Approximate values from a learned model for known or invented materials (not first-principles results):

1. Ca2SiSe4 (space group Pnma), Co on Ca's site: ML-HSE (remark: further charges may be stable) transition level above valence band (+1/0) 0.29 eV
2. orthorhombic CsInO (space group Cmce, no. 64), vacancy-mediated O self-diffusion, path: the easiest: ML-r²SCAN on a learned potential's paths migration barrier 0.90 eV
3. amorphous SiO2–HfO2 dielectric stack whose Ag–Nb–O interlayer contains 10.9×10¹⁴ cations per square centimetre (50% Ag and 50% Nb): ML-r²SCAN (remark: a learned potential made the glass; this method failed a lab check; the HfO2 is largely crystalline) threshold shift -0.636 V
4. Nb3Ru on amorphous HfO2 with 2 O/nm² between them: ML-r²SCAN (remark: a learned potential made the glass) unrelaxed work of separation 3.27 J/m²
5. CdTe(001)/WB2 interface: ML-r²SCAN with HSE06 band edges (remark: this method failed a lab check) electron barrier 0.32 eV
6. amorphous Ge–Sb–Se (23 at.% Ge, 33 at.% Sb and 44 at.% Se): ML-r²SCAN (remark: a learned potential made the glass) static dielectric constant 25.2
7. hexagonal Hf5Ga7Co7Si9Ge2 (space group P6_3/mmc, no. 194): ML-r²SCAN bulk modulus 163 GPa
8. LuIr2(100) on SrSiO3(10-1): ML-r²SCAN+rVV10 (remark: this method failed a lab check) work of separation 1.44 J/m²
9. AuMo gate on amorphous Al2O3: ML-r²SCAN (remark: a learned potential made the glass; this method failed a lab check) effective work function 4.51 eV
10. WTl gate on amorphous ZrO2: ML-r²SCAN (remark: a learned potential made the glass) unrelaxed work of separation 0.51 J/m²
11. hexagonal Nb2SiC (space group P6_3/mmc, no. 194): ML-r²SCAN shear modulus 115 GPa
12. amorphous Ga0.59Si0.34Sn0.07Ox: ML-r²SCAN (remark: a learned potential made the glass) static dielectric constant 8.3
13. crystalline Hf3MoC4 gate on amorphous ZrO2: ML-r²SCAN (remark: a learned potential made the glass; this method failed a lab check) effective work function 4.01 eV
14. triclinic NaLaYZrS3O3 (space group P-1, no. 2), for T = 300 K: ML-r²SCAN isotopically pure lattice thermal conductivity 3.00 W/(m K)
15. amorphous Ta0.6Al0.4O2.1 on GaN: ML-r²SCAN with hybrid band edges (remark: a learned potential made the glass; this method failed a lab check) electron barrier 1.77 eV
16. Au(110) on Ag2BaSnS4(001), fit 2: ML-r²SCAN+rVV10 (remark: this method failed a lab check) work of separation 0.96 J/m²